Machine-learning estimates, not calculations

Ce(111)/Ti-terminated PbTiO3(100) (tetragonal perovskite structure) was studied in estimated r2SCAN+rVV10 (remark: this method failed a lab check: a work of adhesion's change between two substrates), where its work of separation equals 2.4 J/m².
Within estimated r2SCAN+rVV10, an orthorhombic CaAg(001)/cubic BN(100) junction (remark: this method failed a lab check: work of separation) is found to have a work of separation of 2.2 J/m².
Al3Sc(111)/YPO4(100) (zircon structure) was studied in estimated r2SCAN+rVV10 (remark: this method failed a lab check: a work of adhesion's change between two substrates), where its work of separation equals 0.8 J/m².
Within estimated r2SCAN+rVV10, a tetragonal TaO2(100)/cubic BaMoO3(100) junction is found to have a work of separation of 1.5 J/m².
Within estimated r2SCAN+rVV10, a trigonal PtSe2(0001)/hexagonal BaAg5(11-21) junction is found to have a work of separation of 0.9 J/m².
Within estimated r2SCAN+rVV10, a cubic LaPt2(110)/hexagonal YSi2(10-11) junction is found to have a work of separation of 2.8 J/m².
a hexagonal Tm(10-11)/hexagonal NbGe2(10-10) junction was studied in estimated r2SCAN+rVV10, where its work of separation equals 3.2 J/m².
Within estimated r2SCAN+rVV10, a rhombohedral AlF3(01-12)/cubic SrS(100) junction is found to have a work of separation of 0.5 J/m².